formula & symmetry & method & widest phonon gap [cm-1] \\
\hline
InVO$_{3}$ & P-1, #2 & ML-r²SCAN+U & 0 \\
LaCo$_{3}$ & Pmmn, #59 & ML-r²SCAN & 5 \\
ZnFeYO$_{4}$ & Imma, #74 & ML-r²SCAN+U & 3 \\
K$_{2}$TlAl$_{3}$F$_{12}$ & R-3m, #166 & ML-r²SCAN+rVV10 & 38 \\
CaZrTeO$_{6}$ & P-31c, #163 & ML-r²SCAN & 53 \\
YK$_{3}$S$_{3}$ & P-31m, #162 & ML-r²SCAN & 6 \\
YAg$_{3}$S$_{3}$ & P-31m, #162 & ML-r²SCAN & 21 \\
SrAsTe & I4/m, #87 & ML-r²SCAN+rVV10 & 15 \\
Cd$_{3}$PI$_{2}$Cl & Pm, #6 & ML-r²SCAN+rVV10 & 85 \\
Sc$_{4}$BN$_{4}$ & I4/m, #87 & ML-r²SCAN & 126 \\
GeTeSe & P2$_{1}$/m, #11 & ML-r²SCAN+rVV10 & 9 \\
PdP$_{2}$O$_{6}$ & Pmna, #53 & ML-r²SCAN & 112 \\
TaAsPd$_{3}$Rh$_{7}$W$_{3}$ & Cmm2, #35 & ML-r²SCAN & 0 \\
B$_{2}$CuV$_{2}$ & P$\bar{6}$m2, #187 & ML-r²SCAN & 149 \\
ZnAlGeN$_{3}$ & Pna2$_{1}$, #33 & ML-r²SCAN & 54 \\
SrLa$_{2}$SnO$_{6}$ & Cc, #9 & ML-r²SCAN & 25 \\